Machine-learning estimates, not calculations

formula & method & remark & result \\
\hline
body-centered cubic Li(110)/cubic Fe$_4$N(111) stack & surrogate r2SCAN+rVV10 & - & interface separation energy 2.3 J m-2 \\
chalcopyrite CuAlTe$_2$(001)/monoclinic BaBiO$_3$(10$\bar{1}$) stack & surrogate r2SCAN+rVV10 & - & interface separation energy 1 J m-2 \\
bct In(110)/CsCl-type YAg(110) stack & surrogate r2SCAN+rVV10 & - & interface separation energy 2 J m-2 \\
Ir(001) on Zr-ended CaZrO3(010) (orthorhombic perovskite structure) & surrogate r2SCAN+rVV10 & this method failed a lab check: a work of adhesion's change between two substrates & work of interfacial separation per unit area 1.8 J m-2 \\
cubic SiC$_2$N$_4$(100)/chalcopyrite AgInTe$_2$(001) stack & surrogate r2SCAN+rVV10 & - & interface separation energy 1.5 J m-2 \\
delafossite PtCoO$_2$(11$\bar{2}$0)/face-centered cubic Al(100) stack & surrogate r2SCAN+rVV10 & - & interface separation energy 3.4 J m-2 \\
orthorhombic LaRh(010)/cubic Ge(100) stack & surrogate r2SCAN+rVV10 & this method failed a lab check: work of separation & interface separation energy 3.1 J m-2 \\
orthorhombic RuSb$_2$(110)/cubic ScPdSb(110) stack & surrogate r2SCAN+rVV10 & - & interface separation energy 1.6 J m-2 \\